Cu2SnTe3(121) grown on BaSnO3(110) by ML-r2SCAN+rVV10 (remark: this method failed a lab check) → work of separation W_sep 0.9 J/m²
amorphous Si61Zn29Sr10 oxide by ML-r2SCAN (remark: a learned potential made the glass) → DC dielectric constant 6.8
amorphous aluminum tellurium silicon oxide (Te/(Al+Te+Si) = 0.28, Si/(Al+Te+Si) = 0.11) by ML-r2SCAN+rVV10 (remark: a learned potential made the glass) → ΔE_f -2.5 eV per atom
Mo3Rh2O12 in Cmm2, orthorhombic, (1 0 0) face by ML-RPBE → adsorption energy of atomic oxygen at the GGA-RPBE level 2.6 eV
BiSn3Ti12 in Pmmm, orthorhombic by ML-r2SCAN → ΔE_f -0.3 eV per atom
CoSi3P3 in Cm, monoclinic by ML-r2SCAN (remark: without LO-TO splitting) → highest Γ-point phonon frequency 520 cm⁻¹
ReRb3H8 in I-42m, tetragonal, (0 0 1) face, from the bulk band edges by ML-HSE06 → ionization energy 3.8 eV
SrSi/c-BN(110) interface by ML-r2SCAN → interface energy per unit area 3.0 J/m²